- Mn₃As₂Ge₃O₁₂ [C2]: ML-r2SCAN+U and HSE06 ε(0) 12.3
- La₆Ge₃S₁₄ [P3], (101̄2) slab: ML-r²SCAN ionization potential 4.93 eV
- a-B-H-Si (33 at.% H and 10 at.% Si, balance B, 1.876 g/cm3): ML-r2SCAN+rVV10 (remark: a learned potential made the glass) Young's modulus E 124 GPa
- amorphous Zr₀.₆₄Ti₀.₁₈Ba₀.₁₈ alloy: ML-r²SCAN (remark: a learned potential made the glass; the modulus is about 15% above a fully relaxed glass's) Young's modulus E 38.2 GPa
- nowackiite (Cu₆Zn₃As₄S₁₂), substitutional Mn impurity at the Cu site (Mn(Cu)), in the growth regime where the defect forms most readily: ML-r2SCAN with HSE06 band edges (remark: further charges may be stable) defect formation energy at mid-gap 0.77 eV
- Se₂InSnTe₂ [P3̄m1]: ML-r²SCAN bulk modulus B 26.9 GPa
- Mn₃Fe₉C₄ [P3]: ML-r²SCAN free-carrier plasma frequency 2.18 eV
- a-Hf₀.₄₄Ta₀.₃₃Lu₀.₂₃O₂.₀₅: ML-r2SCAN+rVV10 (remark: a learned potential made the glass) Young's modulus E 123 GPa
- ordered Ca₂Al₀.₄Ga₀.₆Sb₄ [R3m], (112̄0) slab: ML-r2SCAN+rVV10 E_surf 0.63 J/m2
- C10H8O6Pb [C2/c], at 300 K: ML-r²SCAN lattice thermal conductivity κl in the absence of isotopic disorder 1.13 W/m-K
- HfV2O6 [C2/m], at 300 K: ML-r2SCAN+U lattice thermal conductivity κl in the absence of isotopic disorder 7.2 W/m-K
- PbF₄ (001)/ZnGeAs₂ (101) heterojunction: ML-r2SCAN+rVV10 with HSE06 band edges valence band offset Ev(PbF₄) − Ev(ZnGeAs₂) -3.70 eV
- NaTaO3/NaTa0.5Sb0.5O3 on SrTiO3(001): an ML model of a dielectric-dependent hybrid + spin-orbit coupling (remark: this method failed a lab check) valence band offset Ev(NaTaO₃) − Ev(NaTa₀.₅Sb₀.₅O₃) 0.30 eV
- AlSb (001) contacted by PdSi: ML-r2SCAN with HSE06 band edges (remark: this method failed a lab check) electron barrier height 0.95 eV
- Zn₂Ga₃ScO₈ [P2₁], H in an interstitial position (Hᵢ): an ML model of the study of a defect (r2SCAN, against HSE06's band edges) (remark: further charges may be stable) ΔEf of the defect at midgap under optimal growth conditions for its formation 0.26 eV
- a-Al₀.₇₆Zr₀.₁₃Si₀.₁₁O₁.₆₂: ML-r²SCAN (remark: a learned potential made the glass) static dielectric constant ε0 9.7
- SrYScO4 [P213]: ML-r²SCAN bulk modulus B 124 GPa
- a-SiAlBaBOxNy (Si:Al:Ba:B = 91:4:3:2, O:N = 78:22): ML-r²SCAN (remark: a learned potential made the glass) static dielectric constant ε0 5.19
- Ba₀.₅Sr₀.₅Zr₀.₅Hf₀.₅O₃/KTaO₃ interface on a (001) GdScO₃ substrate: an ML model of a dielectric-dependent hybrid + spin-orbit coupling (remark: this method failed a lab check) valence band offset Ev(Ba₀.₅Sr₀.₅Zr₀.₅Hf₀.₅O₃) − Ev(KTaO₃) -0.12 eV
- cubic hafnium pyrovanadate [Pa3̄], substitutional Si impurity at the vanadium site (Si(V)): ML-r2SCAN with HSE06 band edges (remark: further charges may be stable) trap level Et − Ev (0/1-) 1.32 eV
- CaBe₇Sn₈Hg₁₆S₃₂ [I4̄2m]: ML-r²SCAN effective mass of holes 1.54 m_e
- LiO (112̄0)/B₄C (010) heterojunction: ML-r2SCAN+rVV10 with HSE06 band edges valence band offset Ev(LiO) − Ev(B₄C) -1.10 eV
- Fe₂Si₂O₇ [Imma], native Fe interstitial (Feᵢ), in the growth regime where the defect forms most readily: ML-r2SCAN with HSE06 band edges (remark: further charges may be stable) defect formation energy at mid-gap 1.40 eV
- CsGa₂Bi₂ [I4/mmm], (105) slab: ML-r2SCAN+rVV10 E_surf 0.38 J/m2